Surrogate-model predictions

With ML-r2SCAN+rVV10, we obtain for a film of hexagonal TiB2(0001) on cubic HoTe(100) a work of separation of 2.62 J/m².
With ML-r2SCAN+rVV10, we obtain for a film of orthorhombic SrSn(001) on rhombohedral LaCuO2(01-12) (remark: this method failed a lab check: work of separation) a work of separation of 1.03 J/m².
Calculations on R-3m Pt3Te4(0001) on I4/m Ti5Te4(100) with ML-r2SCAN+rVV10 yield a work of separation of 0.29 J/m².
With ML-r2SCAN+rVV10, we obtain for Na(110) on OsB2(210) (ruthenium diboride structure) (remark: this method has passed no lab check, and failed one on pairs that react) a work of separation of 1.77 J/m².
Calculations on a film of fcc Co(111) on tetragonal Sr2Nb5O9(001) with ML-r2SCAN+rVV10 yield a work of separation of 1.92 J/m².
With ML-r2SCAN+rVV10, we obtain for a film of zircon-type TaBO4(110) on orthorhombic KCuO2(010) a work of separation of 0.29 J/m².
With ML-r2SCAN+rVV10, we obtain for a film of Heusler Co2MnSn(111) on hexagonal ScTe(10-13) a work of separation of 2.99 J/m².
Calculations on a film of tetragonal FePt(100) on tetragonal Nb3Si2(100) with ML-r2SCAN+rVV10 yield a work of separation of 4.35 J/m².